Estimated by a model fitted to DFT

compound, functional, remark, work of separation [J/m²]
film of tetragonal MnIr(112) on cubic cadmium selenide (110), ML-predicted r2SCAN+rVV10, this method failed a lab check: work of separation, 1.69
film of orthorhombic yttrium monosilicide (010) on cubic YPd₃(111), ML-predicted r2SCAN+rVV10, -, 2.43